Crystal & Theory & Remark & W_sep [J m-2] \\
\hline
Be(0001) on WB(112) (α-MoB structure) & ML-r2SCAN+rVV10 & this method failed a lab check & 3.3 \\
antimony (0001)/TiO2-terminated barium titanate (001) (cubic perovskite structure) interface & ML-r2SCAN+rVV10 & this method failed a lab check & 0.5 \\
Sr(111) on SnO2-ended BaSnO3(001) (cubic perovskite structure) & ML-r2SCAN+rVV10 & this method failed a lab check & 2.7 \\
Al3Sc(111) on ZrSi2(001) (C49 structure) & ML-r2SCAN+rVV10 & this method failed a lab check & 2.3 \\
gold (001)/hafnium disilicide (101) (C49 structure) interface & ML-r2SCAN+rVV10 & this method failed a lab check & 2.7 \\
In(101) on MoO2(−101) (tugarinovite structure) & ML-r2SCAN+rVV10 & this method failed a lab check & 0.7 \\
Cu3Au (111)/B-terminated dimolybdenum boride (001) (CuAl2 structure) interface & ML-r2SCAN+rVV10 & this method failed a lab check & 3.2 \\
Re(0001) on YPO4(100) (zircon structure) & ML-r2SCAN+rVV10 & this method failed a lab check & 0.9 \\
rhenium (0001)/copper aluminum oxide (01−12) (delafossite structure) interface & ML-r2SCAN+rVV10 & this method failed a lab check & 1.6 \\
yttrium (0001)/K-terminated potassium magnesium fluoride (001) (cubic perovskite structure) interface & ML-r2SCAN+rVV10 & this method failed a lab check & 0.5 \\
CuPd (110)/hafnium oxide (001) (tetragonal zirconia structure) interface & ML-r2SCAN+rVV10 & this method failed a lab check & 1.2 \\
thallium (0001)/ruthenium dioxide (110) (rutile structure) interface & ML-r2SCAN+rVV10 & this method failed a lab check & 1.5 \\